Surrogate-model predictions

[ML-estimated r2SCAN+rVV10] calcium hexaboride-structured LaB6 (111)–Fe (110) interface (remark: this method has passed no lab check, and failed one on pairs that react): interfacial work of separation = 2.97 J/m2
[ML-estimated r2SCAN+rVV10] I4/mmm In(101) on C2/m Y2Si2O7(110) (remark: this method failed a lab check: work of separation): interfacial work of separation = 0.52 J/m2
[ML-estimated r2SCAN+rVV10] hexagonal Ru (10-10) on cubic Sr3SnO (100): interfacial work of separation = 2.44 J/m2
[ML-estimated r2SCAN+rVV10] P4/mmm CoPt(101) on F-43m GaP(111)A (remark: this method failed a lab check: work of separation): interfacial work of separation = 2.13 J/m2